monoclinic CuMgO8S2 [Cm]; ML-HSE06; predicted E_gap 3.81 eV
monoclinic CuLaTe2 [P21/c], 300 K; ML-r²SCAN; lattice thermal conductivity κ_pure of isotopically pure material 1.13 W/mK
Ba2SrAs4 [Fdd2], Mo on As's site; ML-r²SCAN+rVV10 with HSE06 band edges (remark: further charges may be stable); (+/0) CTL above the VBM 0.68 eV
amorphous titanium aluminum hafnium oxide (Ti0.58Al0.36Hf0.06O1.82); ML-r²SCAN+rVV10 (remark: a learned potential made the glass); material density 4.12 g/cm³
CsKH4 [P1]; ML-r²SCAN; E_form -0.22 eV per atom
orthorhombic Al2GeMgN4 [Pmn21], (120) facet; ML-r²SCAN; E_surf 2.11 J/m²
triclinic BLiNi3O5 [P-1], point defect V_O^0, O-rich chemical potentials; ML-r²SCAN+U; energy of formation 5.01 eV
interface of SrTiO3 with Pb0.5Sr0.5SnO3 (substrate: BaTiO3(001)); an ML model of a dielectric-dependent hybrid + spin-orbit coupling (remark: this method failed a lab check); valence band lineup (SrTiO3 measured from Sr0.5Pb0.5SnO3) -0.19 eV